Machine-learning estimates, not calculations

Fm-3m YH2(111) on Fd-3m LaPt2(111) / ML-predicted r2SCAN+rVV10 / work of separation: 1.88 J/m²
cobalt aluminide (110)/fluorite-structured thorium dioxide (110) / ML-predicted r2SCAN+rVV10 (remark: this method failed a lab check: a work of adhesion's change between two substrates) / work of separation: 1.05 J/m²
cubic tantalum nitride (100)/hexagonal zinc sulfide (0001)A / ML-predicted r2SCAN+rVV10 (remark: this method failed a lab check: work of separation) / work of separation: 0.79 J/m²
cubic HoHg(111)/cubic lead(100) / ML-predicted r2SCAN+rVV10 / work of separation: 1.78 J/m²
orthorhombic Ca3GeO(110)/cubic calcium fluoride (111) / ML-predicted r2SCAN+rVV10 / work of separation: 0.9 J/m²
Fm-3m Ag(100) on Fdd2 Y3Ge5(001) / ML-predicted r2SCAN+rVV10 / work of separation: 2.13 J/m²
tetragonal titanium aluminide (001)/orthorhombic RuAl2(111) / ML-predicted r2SCAN+rVV10 (remark: this method failed a lab check: work of separation) / work of separation: 3.41 J/m²
trigonal Ti6O(0001)/rhombohedral barium orthovanadate (0001) / ML-predicted r2SCAN+rVV10 (remark: this method failed a lab check: work of separation) / work of separation: 1.21 J/m²